Estimated by a model fitted to DFT

## monoclinic HfO2 (space group P21/c), Se on O's site next to interstitial Be
surrogate HSE06 results
remark: shallow levels aren't counted
transition level below conduction band (+2/0): 1.44 eV

## wurtzite ZnO (space group P63mc), In on the Zn sublattice next to the Mn_i defect
ML-estimated HSE06 results
remark: shallow levels aren't counted
transition level below conduction band (+3/+2): 1.51 eV

## diamond cubic Si (space group Fd-3m), Be_i interstitial beside Se on the Si site
estimated HSE06 results
remark: shallow levels aren't counted
energy of the +1/0 transition below the conduction band bottom: 0.32 eV

## diamond (C), N_C-Nb_C complex
estimated HSE06 results
remark: shallow levels aren't counted
0/-1 transition level relative to the CBM (downward): 0.61 eV